Within ML-r²SCAN, a (0001) slab of CaMgTa3CuIr (space group P63mc) is found to have a vacuum work function of 2.8 eV.
Within ML-r²SCAN, SrLa2ZnO5 (space group I4/mcm) (temperature: 300) is found to have an average lattice thermal conductivity κ_L at 300 K without isotope scattering (Boltzmann transport equation, r2SCAN) of 2.2 W m-1 K-1.
the Al(100)/CaTiSiO5(100) contact was studied in ML-r2SCAN+rVV10 with HSE06 band edges (remark: this method failed a lab check), where its φ_Bn equals 0.3 eV.
Within ML-HSE06, Na2Y4TiWO12 (space group P-1) is found to have an estimated VBM–CBM gap of 4.6 eV.
La2Ag5Si2 (space group P4/mmm) was studied in ML-r²SCAN, where its G equals 33 GPa.
Within ML-r2SCAN+rVV10, Ba8Nb3Ge12W (space group Cmcm) is found to have a bulk elastic modulus of 49 GPa.
NbS on top of Si(110) was studied in ML-r²SCAN, where its interface energy E_int equals 0.6 J m-2.
Ti2Sc2Al (space group I4/mmm) was studied in ML-r²SCAN, where its plasma frequency equals 2.6 eV.
YGa on top of GaSb(110) was studied in ML-r2SCAN with HSE06 band edges (remark: this method failed a lab check), where its φ_Bn equals 0.3 eV.
TaNi2(001)/SrBi2Ta2O9(110) was studied in ML-r2SCAN+rVV10 (remark: this method failed a lab check), where its separation work equals 2.0 J m-2.
Gd2Cr3SnPb2O16 (space group P2/c) was studied in ML-r²SCAN, where its formation energy equals -2.2 eV per atom.
Within ML-r²SCAN, TiTaMg (space group Imma) is found to have a G of 49 GPa.
Al/Na site exchange in NaMg3Al8 (space group P3m1) (charge: 0) was studied in ML-r²SCAN, where its formation energy of a close antisite pair equals 0.7 eV.
the In0.5Al0.125Ga0.375As0.125Sb0.875/In0.875Al0.125As0.125Sb0.875 heterojunction on a (001) In0.5Al0.125Ga0.375As0.125Sb0.875 substrate was studied in ML-HSE06 + SOC (remark: this method failed a lab check), where its barrier height for electrons going from In0.5Al0.125Ga0.375As0.125Sb0.875 to In0.875Al0.125As0.125Sb0.875 equals 0.0 eV.
Within an ML model of the study of adsorption in HSE06+D4 (starting from r2SCAN's structures), a (01-18) slab of La4SeS2 (space group R-3m) is found to have a hydrogen adsorption energy E_ads at the HSE06-D4 level of -1.0 eV.
Within ML-r2SCAN+rVV10, ZnV2O6(10-1)/In(001), fit 3 (remark: this method failed a lab check) is found to have a separation work of 0.7 J m-2.